{"compound": "Al2 Mg1 Te4", "space_group": "I-4", "system": "Te_Al defect", "method": "ML-HSE06", "remark": "further charges may be stable", "(0/-) thermodynamic transition level above the valence band edge [eV]": 1.5}
{"compound": "crystalline Ni3Cu on amorphous ZrO2 with 2 O/nm² between them", "method": "ML-r²SCAN", "remark": "a learned potential made the glass; this method failed a lab check", "gate electrode EWF [eV]": 4.8}
{"compound": "Pt2Hg3", "space_group": "R-3c", "method": "ML-r²SCAN", "heat of formation [eV/atom]": 0.0}
{"compound": "Zn2Cd3Si5P10", "space_group": "I-42d", "method": "ML-HSEsol", "optical dielectric constant": 9}
{"compound": "Cs2 Hg3 Se4 Sn1 Te4 Zn2", "space_group": "C2/m", "method": "ML-HSE06", "predicted band gap [eV]": 1.3}
{"compound": "R-3m AgScO2(0001) on I4/mmm Ca4Bi2O(001)", "method": "ML-r²SCAN+rVV10 with HSE06 band edges", "valence band discontinuity ΔE_v (positive if higher in AgScO2) [eV]": -2.2}
{"compound": "Ag1 Cl3 Cs1 Na1", "space_group": "P21/m", "method": "ML-r²SCAN+rVV10", "predicted band gap [eV]": 3.1}
{"compound": "TiN(001) on top of BaWO4(001)", "method": "ML-r²SCAN+rVV10 with HSE06 band edges", "barrier height Φ_Bn [eV]": 1.0}
{"compound": "As1 Cs6 Li3 P2 S4 Se8", "space_group": "Fddd", "method": "ML-r²SCAN", "optical dielectric constant": 3.9}
{"compound": "Be2 Mg1 Se3", "space_group": "Cc", "method": "ML-r²SCAN", "compression modulus [GPa]": 67}
{"compound": "O5 S2 Sr3 Zr2", "space_group": "Cmc21", "method": "ML-DD-r²SCANH with spin-orbit coupling", "predicted band gap [eV]": 4.6}
{"compound": "amorphous 81SiO2–19ZnO (mol%)", "method": "ML-r²SCAN with HSE06's shift", "remark": "a learned potential made the glass; this method failed a lab check", "predicted E_Tauc [eV]": 5.3}